ML estimates for real and hypothetical materials (not first-principles results)

When two-layer RbCTeO₃F₃ is calculated with ML-r²SCAN+rVV10 (remark: this method failed a lab check), the work of separation is 0.239 J/m². We ran ML-r²SCAN+rVV10 on two-layer Mo₂FeCl₁₀ (remark: this method failed a lab check) and found that its work of separation is 0.212 J/m². When bilayer AcPS4 is calculated with ML-r²SCAN+rVV10 (remark: this method failed a lab check), the work of separation is 0.248 J/m². We ran ML-r²SCAN+rVV10 on two-layer GeI₂ (remark: this method failed a lab check) and found that its work of separation is 0.202 J/m². We ran ML-r²SCAN+rVV10 on bilayer SnSb2Te4 (remark: this method failed a lab check) and found that its work of separation is 0.326 J/m². When two-layer SnCl₂ is calculated with ML-r²SCAN+rVV10 (remark: this method failed a lab check), the work of separation is 0.247 J/m². When two-layer TaTe₄Se is calculated with ML-r²SCAN+rVV10 (remark: this method failed a lab check), the work of separation is 0.338 J/m². When bilayer MgCu3F2(OH)6 is calculated with ML-r²SCAN+rVV10 (remark: this method failed a lab check), the work of separation is 0.842 J/m². We ran ML-r²SCAN+rVV10 on two-layer AgCSO₃F₃ (remark: this method failed a lab check) and found that its work of separation is 0.147 J/m². When two-layer LuOBr is calculated with ML-r²SCAN+rVV10 (remark: this method failed a lab check), the work of separation is 0.272 J/m². When two-layer Hg₃AsSe₄I is calculated with ML-r²SCAN+rVV10 (remark: this method failed a lab check), the work of separation is 0.314 J/m². We ran ML-r²SCAN+rVV10 on two-layer BaBi₂O₄ (remark: this method failed a lab check) and found that its work of separation is 0.349 J/m². When two-layer Pd₃Pb₂Se₂ is calculated with ML-r²SCAN+rVV10 (remark: this method failed a lab check), the work of separation is 0.541 J/m². When two-layer YSe₃ is calculated with ML-r²SCAN+rVV10 (remark: this method failed a lab check), the work of separation is 0.372 J/m². We ran ML-r²SCAN+rVV10 on two-layer TiVSe₄ (remark: this method failed a lab check) and found that its work of separation is 0.349 J/m². When two-layer Ta₃TeBr₇ is calculated with ML-r²SCAN+rVV10 (remark: this method failed a lab check), the work of separation is 0.251 J/m². We ran ML-r²SCAN+rVV10 on two-layer CsAlSb₂S₆ (remark: this method failed a lab check) and found that its work of separation is 0.280 J/m². We ran ML-r²SCAN+rVV10 on two-layer AlI₃ (remark: this method failed a lab check) and found that its work of separation is 0.166 J/m². We ran ML-r²SCAN+rVV10 on two-layer WSe₂ (remark: this method failed a lab check) and found that its work of separation is 0.350 J/m². We ran ML-r²SCAN+rVV10 on two-layer Au₂Se₃O₁₀ (remark: this method failed a lab check) and found that its work of separation is 0.396 J/m². When two-layer CuPd is calculated with ML-r²SCAN+rVV10 (remark: this method failed a lab check), the work of separation is 0.427 J/m². We ran ML-r²SCAN+rVV10 on two-layer NiPS₃ (remark: this method failed a lab check) and found that its work of separation is 0.276 J/m². When bilayer SrI2 is calculated with ML-r²SCAN+rVV10 (remark: this method failed a lab check), the work of separation is 0.180 J/m². We ran ML-r²SCAN+rVV10 on two-layer MgIn₂Se₄ (remark: this method failed a lab check) and found that its work of separation is 0.256 J/m².